Learned estimates of DFT results (not simulated directly):

When orthorhombic BaLa2In2O7 (space group #67) is calculated with ML-r²SCAN, the cohesive energy (E_coh) is 5.71 eV/atom.
We ran ML-r²SCAN on Y2AgAl3 (space group R-3m) and found that its cohesive energy (E_coh) is 4.16 eV/atom.
We ran ML-r²SCAN on YTaIn4 (space group Cmcm) and found that its cohesive energy (E_coh) is 3.79 eV/atom.
When orthorhombic CsBaSc3VNO7 (space group #44) is calculated with ML-r2SCAN+rVV10, the cohesive energy (E_coh) is 6.28 eV/atom.
We ran ML-r²SCAN on hexagonal Sr2Ca3Ga5Si5 (space group #187) and found that its cohesive energy (E_coh) is 3.71 eV/atom.
We ran ML-r2SCAN+rVV10 on monoclinic Zr6Hg2Se10O (space group #10) and found that its cohesive energy (E_coh) is 5.09 eV/atom.
We ran ML-r²SCAN on Zr2SiNiSn (space group C2) and found that its cohesive energy (E_coh) is 5.50 eV/atom.
We ran ML-r²SCAN on tetragonal KRbTc2O8 (space group #88) and found that its cohesive energy (E_coh) is 4.89 eV/atom.
When triclinic Li2C2O4·10H2O (space group #2) is calculated with ML-r2SCAN+rVV10, the cohesive energy (E_coh) is 3.97 eV/atom.
When Au2TeI6 (space group C2/c) is calculated with ML-r2SCAN+rVV10, the cohesive energy (E_coh) is 2.13 eV/atom.
We ran ML-r²SCAN on monoclinic IrSi7O16 (space group #5) and found that its cohesive energy (E_coh) is 6.22 eV/atom.
When tetragonal Rb2BaNb2O7 (space group #139) is calculated with ML-r²SCAN, the cohesive energy (E_coh) is 5.89 eV/atom.
We ran ML-r²SCAN on KSb(PO4)2 (space group C2/m) and found that its cohesive energy (E_coh) is 4.92 eV/atom.
We ran ML-r2SCAN+rVV10 on rhombohedral Ag6Se2S3Cl2O3 (space group #160) and found that its cohesive energy (E_coh) is 3.18 eV/atom.
When trigonal Co10Ge6B (space group #162) is calculated with ML-r²SCAN, the cohesive energy (E_coh) is 4.55 eV/atom.
When monoclinic Pd3P2B2 (space group #12) is calculated with ML-r2SCAN+rVV10, the cohesive energy (E_coh) is 4.88 eV/atom.